Estimates, from a fitted model

For each compound: ML-estimated elastic stiffness c_12 [GPa]; ML-estimated Debye temperature θ_D [K]; ML-estimated formation energy [eV/atom]; ML-estimated melting point [K]
ErAlO3, 131, 598, -3.77, 2190